Ca₃MgS₄ (#65), at 300 K; ML-r2SCAN; κ_lat without phonon-isotope scattering 7 W/(m K)
Mg₂NiV₂O₈ (#15); ML-r2SCAN+U (remark: without LO-TO splitting); highest phonon wavenumber at q = 0 (without LO–TO splitting) 919 cm-1
Mg8Mn3B8Pd9 (Pmmm); ML-r2SCAN; modulus of rigidity 69 GPa
CaCuGaGe₂ (#1); ML-PBEsol; intrinsic resistivity at 300 K 31 uOhm cm
CaZrV2O8 (I-4m2), interstitial H; ML-HSE06 (remark: further charges may be stable); (0/+1) thermodynamic transition level above the valence band edge 3.0 eV
KSmS₂(0001) covered by RbDyO₂(10-14), fit 3; ML-r2SCAN+rVV10 with HSE06 band edges (remark: 4f levels left out); valence band offset E_v(RbDyO₂) − E_v(KSmS₂) -1.0 eV
SrCr₄S₈ (#166); ML-r2SCAN+rVV10; bulk modulus B_0 47 GPa
KNb₁₂C₈S₈ (#164), (11-20) surface; an ML model of the study of adsorption in HSE06+D4 (starting from r2SCAN's structures); energy change on hydrogen adsorption using the HSE06 hybrid functional with Grimme's D4 dispersion -0.8 eV
melt-quenched amorphous 76.7SiO₂-16.3Al₂O₃-7TiO₂ (mol%); an ML model of a learned potential; ρ_mass 2.3 g/cc
NiHfBr6 (P-31c); ML-r2SCAN+rVV10; E_f -1.2 eV/atom
Rb3AsO4 (Pnma); ML-r2SCAN; bulk modulus B_0 34 GPa
In₀.₁₂₅Ga₀.₈₇₅As–CdS heterointerface on a (110) Ge substrate; ML-HSE06+SOC (remark: this method failed a lab check); valence band offset E_v(In₀.₁₂₅Ga₀.₈₇₅As) − E_v(CdS) 1.4 eV
Ba₄Sr₈Mg₈Al₃Zn (#87); ML-r2SCAN; bulk modulus B_0 20 GPa
CsLaZnTe₃ (#63); ML-r2SCAN; ε_s 12
MnSiF₆·6H₂O (#147); ML-HSE06; high-frequency dielectric constant 2.0
K in Au at 750 K; ML-r2SCAN; free energy change per solute atom on segregation from the bulk to grain boundaries -0.9 eV